Crystal & Space group & Case & Method & Remark & Result \\
\hline
AuF$_5$ (gold pentafluoride) & R3m & Hf-for-Au substitution & ML-HSE06 & further charges may be stable & (0/-) defect level above the top of the valence band 2.0 eV \\
rhombohedral Ga$_3$PO$_7$(11$\bar{2}$0) on tetragonal KrF$_2$(101) & - & - & ML-r²SCAN+rVV10 with HSE06 band edges & - & valence band lineup (Ga$_3$PO$_7$ measured from KrF$_2$) 0.6 eV \\
(111) HfPd$_6$As surface & Fm$\bar{3}$m & - & an ML model of the study of adsorption in HSE06+D4 (starting from r²SCAN's structures) & - & H adsorption energy (HSE06+D4) -0.9 eV \\
C5H5AgClN3O3 & P21212 & F on O's site & ML-HSE06 & further charges may be stable & (+/0) defect level above the top of the valence band 0.3 eV \\
W$_3$Si$_2$O$_{13}$ & P$\bar{1}$ & - & ML-r²SCAN+U & - & high-frequency dielectric constant ε$_∞$ 4.2 \\
Sr$_2$CrWO$_8$ & I$\bar{4}$ & - & ML-r2SCAN & without LO-TO splitting & highest optical phonon frequency at Γ 960 cm-1 \\
wurtz-stannite Cu$_2$HgSiSe$_4$(010) on tetragonal SrWO$_4$(101) & - & - & ML-r²SCAN+rVV10 with HSE06 band edges & - & valence band lineup (Cu$_2$HgSiSe$_4$ measured from SrWO$_4$) 2.0 eV \\
Ti2Nb2C3 & C2/m & (20-1) surface & ML-r2SCAN & - & workfunction 3.7 eV \\